These calculated values have been blurred a little, so none is exact

According to approximate HSE, the hydrogen–strontium complex (H_i–Sr_La) in hexagonal La2O3 [P-3m1] has a transition level (2-/0) below E_c of 1.95 eV.
According to approximate HSE, Al on Y's site next to Ge on Y's site in cubic Y2O3 [Ia-3] has a double donor level (+/2+) below E_c of 4.47 eV.
At the approximate HSE level, interstitial hydrogen (H_i) in wurtzite AlN [P6_3mc] shows a transition level (-/+) below E_c of 2.62 eV.
According to approximate HSE, the strontium–lanthanum complex (SrHf–LaZr) in monoclinic HfZrO4 [Pc] (alloy in an ordered configuration) has a transition level (3-/-) below E_c of 4.35 eV.